Estimates, from a fitted model

Columns: ML-estimated band gap [eV]; ML-estimated room-temperature thermal conductivity [W/(cm K)]
Ga4In4Se3S9 = 2.6 0.0128
ordered AlAs0.5P0.5 = 2.2 0.301
TlCu0.95Pb0.05HSeO5 = 2.7 0.0117
PtCuS2 = 0.8 0.068
Sn2AsH3CCl2O3 [P-1] = 3.3 0.0118
Ba5In4O4Se7 = 2.3 0.0106
Pr7GdO12 (praseodymium gadolinium oxide) = 4.5 0.0215
Hf0.18Y0.82O1.909 = 4.5 0.0242